Estimates, from a fitted model

Columns: ML-estimated lattice constant a [Å]; ML-estimated bulk modulus B [gigapascals]; ML-estimated volume per atom V₀ [Å³/atom]; ML-estimated heat conductivity [W/(cm K)]; ML-estimated Debye θ [K]
Ca2YBiO6 [Fm-3m] is 7.44, 131, 13.8, 0.0279, 450
VIn2Fe4P [I4/mcm] is 6.110, 133, 13.9, 0.064, 340
Na0.95K0.05H [Fm-3m] is 5.728, 20.4, 15.0, 0.0497, 470
CaFeBi [F-43m] is 5.870, 53, 24, 0.0404, 210
Yb3CuSiS7 [P63] is 9.87, 72, 19.8, 0.0112, 280
ScV2Al4 [I4/mmm] is 6.261, 112, 15.9, 0.271, 590
CuTaV2 [R-3m] is 4.512, 188, 14.5, 0.132, 330
Mg0.997Al1.998Co0.002Zn0.003O4 [Fd-3m] is 8.39, 200, 9.3, 0.157, 870